Estimates, from a fitted model

# ML-estimated average volume per atom [Å^3]; ML-estimated Debye temperature [kelvin]
Cl5 H2 O1 Rb2 Sc1: 23.2 203
Ce3ZnBi5: 29.5 164
Al4 Br5 Ce4: 27.6 216
Ti3Se2O2Cl4: 22.3 212
Ge1 K1 Rb3 S4: 31.0 177
B5 Ca1 Na3 O16 Te3: 12.61 375
Fe₂.₃Ga₀.₇O₄: 10.39 527
Au3 Ni1: 15.36 196
F12 Li3 Ti2 Tl3: 15.15 227
Pr₁.₆₉Sr₀.₃₁MgIrO₆: 12.51 406
Al2 Ge1 S6 Sn1: 23.1 264
La3MnC2Br2: 23.1 228
Zn₂P₂H₈C₂N₂O₇: 9.74 351
Cs1 Dy2 Li3 Se5: 25.5 225
CdAs₁₀H₄C₅: 19.21 196
Al1 H1 O5 Se1: 10.73 500
LaH₉CGe₂NO₁₀: 10.20 356
InHg₄As₁.₇₂Br₄.₂₈: 29.3 122
Ca2 N4 P1 Y1: 13.40 534
Cr4 Si5 Ti2: 12.90 640
Cl1 Co1 Te1: 21.9 214
Ag1 Nb1 S3 Sr1: 21.4 259
In3 S6 Sm1: 22.0 270
SmAsSe [Pnma]: 23.1 285